Output of a DFT surrogate for real and hypothetical materials (not calculations):

compound & space group & functional & remark & highest-frequency Γ mode without LO–TO splitting [cm⁻¹] \\
\hline
Zn3MgSe4 & P-43m & ML-r²SCAN & without LO-TO splitting & 298 \\
Gd$_{24}$Mg$_4$Sn$_2$Pb$_3$O$_{47}$ & Cmc2$_1$ & ML-r²SCAN & without LO-TO splitting & 685 \\
Co$_3$Cu$_2$NiAs$_6$O$_{21}$ & C2/c & ML-r2SCAN+U & without LO-TO splitting & 925 \\
CsAg$_3$S$_2$ & C2/m & ML-r²SCAN & without LO-TO splitting & 266 \\
Sn$_2$IBrF$_2$ & P6$_3$cm & ML-r2SCAN+rVV10 & without LO-TO splitting & 352 \\
NaInPd$_2$O$_6$ & P2$_1$/m & ML-PBE0 & without LO-TO splitting & 672 \\
Ca$_6$Te$_3$SeS$_2$ & C2/m & ML-r2SCAN+rVV10 & without LO-TO splitting & 260 \\
Mg$_2$Zn$_4$TeSe$_2$S$_3$ & P$\bar{1}$ & ML-r2SCAN+rVV10 & without LO-TO splitting & 352 \\
Hf$_4$TeO$_{10}$ & P$\bar{1}$ & ML-r2SCAN+U & without LO-TO splitting & 799 \\
Mn$_3$GeC & Cmcm & ML-r²SCAN & without LO-TO splitting & 673 \\
Li4ZrRuO6 & C2 & ML-r2SCANh & without LO-TO splitting & 686 \\
La2GaRhO6 & R-3 & ML-r²SCAN & without LO-TO splitting & 685 \\